Estimated by a model fitted to DFT

c-Si, first-neighbour pair formed by the Al-on-Si substitution and interstitial Mn / estimated HSE06 (remark: shallow levels aren't counted) / depth of the +1/0 level below the CBM 0.26 eV
hexagonal La2O3 (P-3m1), Sr_La-Cl_i complex / estimated HSE06 (remark: shallow levels aren't counted) / thermodynamic +1/0 level above the valence band 0.69 eV
rhombohedral LaAlO3, C_O substitutional defect next to a single Sn atom replacing La / ML-predicted HSE06 (remark: shallow levels aren't counted) / +7/+5 level relative to the VBM 1.34 eV
ZnTe (F-43m), migration of interstitial He, zinc-blende, charge 0 / ML-r2SCAN / kinetic barrier to long-range diffusion 0.64 eV
wurtzite AlN, arsenic atom occupying a nitrogen site paired with a potassium atom at an interstitial site / ML-predicted HSE06 (remark: shallow levels aren't counted) / transition level above valence band (+2/+1) 0.81 eV
SiC, Si-site Cu with an adjacent Si vacancy, q = +1, 4H / ML-predicted r2SCAN / migration barrier 3.83 eV
bixbyite In2O3 (Ia-3), interstitial H atom immediately neighbouring the Cd-on-In substitution / ML-predicted HSE06 / fixed-charge binding energy for Cd_In(0) + H_i(+1) → Cd_In–H_i(+1) 0.39 eV
crystalline InGaZnO4, with Ga and Zn ordered in rows, 1NN complex of a vacancy left by a missing In atom with Sc occupying one In site / ML-HSE06 (remark: shallow levels aren't counted) / ε(0/-2) − E_V 1.34 eV
2H-MoS2 (P63/mmc), one Be atom in place of a host Mo atom with the V_Mo defect as its nearest neighbour / ML-predicted HSE06 / binding energy (positive if they attract) (Be_Mo(0) + v_Mo(0) → Be_Mo–v_Mo(0)) 1.84 eV
low quartz (SiO2), single F interstitial and a single K interstitial side by side / ML-predicted HSE06 / complex binding energy, F_i(-1) + K_i(+1) → F_i–K_i(0) 1.52 eV
β-Ga2O3 (C2/m), N-on-O substitution immediately neighbouring Te occupying one O site / ML-HSE06 (remark: shallow levels aren't counted) / location of ε(+1/-1) above the valence band edge 2.61 eV
β-Si3N4, Be_Si-Sn_Si pair / ML-estimated HSE06 (remark: shallow levels aren't counted) / transition level above valence band (-2/-4) 5.03 eV
argutite (GeO2), Mg on Ge's site next to N on O's site / surrogate HSE06 (remark: shallow levels aren't counted) / ε(0/-1) above the valence band maximum 1.53 eV
CuAu-I ordered InGaAs2 (P-4m2), nearest-neighbour configuration of one Be atom in place of a host Ga atom and the Zn_Ga substitutional defect, an ordered alloy / ML-estimated HSE06 / binding energy in the neutral charge state -0.29 eV
polar orthorhombic HfO2, P interstitial carrying total charge +3 / estimated r2SCAN / migration enthalpy 1.56 eV
C (Fd-3m), single Ag atom replacing C paired with N at an interstitial site at nearest-neighbour distance / surrogate HSE06 / association energy for Ag_C(-2) + N_i(0) → Ag_C–N_i(-2) 2.97 eV